Note: every value here is a machine-learned estimate of the named method's result; none was calculated or measured. Some random noise has been added.

Our ML-r2SCAN estimate of the interfacial dopant segregation energy for an extra Ru atom between lattice sites at the Si(111) face beneath a layer of Zr5Ge3 (Mn5Si3 type) (remark: an idealized interface) is about -2.1 eV.
ML-r2SCAN puts the interfacial dopant segregation energy for the HfN (rock salt)/Si(110) heterointerface hosting an interstitial Cl atom (remark: an idealized interface) at -3.0 eV.
For interstitial Ru at the junction of ZrW2 (relaxed from COD 1540828) and Si(110) (remark: an idealized interface), the segregation energy (dopant energy at the best interface site minus that inside the semiconductor) at the ML-r2SCAN level of theory is -3.64 eV.
Next is Te on a host lattice site at the interface between Zr and Ge(111) (remark: an idealized interface), where ML-r2SCAN puts the dopant segregation energy (best interface site relative to the semiconductor interior, negative if the interface is preferred) at -2.44 eV.
The segregation energy (energy change on moving the dopant from inside the semiconductor to its most stable interface site) that ML-r2SCAN assigns to the Zn/SiGe(001) interface with one Cr atom in an interstitial position (remark: an idealized interface) is -1.5 eV.
System: interstitial W at the interface that Ge(001) forms with CoSi2 (remark: an idealized interface); functional: ML-r2SCAN; interface segregation energy (lowest-energy interface site minus semiconductor bulk site): -4.5 eV.
For the best-site segregation energy (interface minus semiconductor interior) of an interface between V3Pt and Si(111) containing the Sb-on-Si substitution (remark: an idealized interface), ML-r2SCAN yields about -0.86 eV.
ML-r2SCAN | Cr at an interstitial site at the Na (bcc)/Si(001) interface (remark: an idealized interface) | segregation energy per atom (most stable interface position minus a position inside the semiconductor) | -0.70 eV
Modelling Cr at an interstitial site at the plane of contact between W and Ge(001) (remark: an idealized interface) with ML-r2SCAN, one finds that the segregation energy (energy change on moving the dopant from inside the semiconductor to its most stable interface site) is -2.4 eV.
The table lists the ML-r2SCAN segregation energy per dopant atom for Ni at an interstitial site sitting between the Sr5Ge3 film and the SiGe(001) surface (remark: an idealized interface) as about -1.0 eV.
ML-r2SCAN | Fe at an interstitial site at the interface of Si(001) with an overlayer of ZrGe (FeB type) (remark: an idealized interface) | interfacial segregation energy (energy at the preferred interface site, taking the semiconductor interior as zero) | about -2.6 eV
Based on ML-r2SCAN, the interfacial segregation energy for an extra N atom between lattice sites at the plane of contact between Lu and Si(111) (remark: an idealized interface) is estimated at -1.9 eV.
Method: ML-r2SCAN; property: segregation energy (final minus initial energy as the dopant leaves the semiconductor interior for the best interface site); structure: Sc at an interstitial site located at the Si(111)/CaAl2 (relaxed from COD 1010450) boundary (remark: an idealized interface); value: -0.1 eV.
System: the Sb_Si substitutional defect at an interface site in the HfSi/SiGe(001) stack (remark: an idealized interface); functional: ML-r2SCAN; segregation energy (minimum dopant energy over interface sites minus its energy within the semiconductor): -0.5 eV.
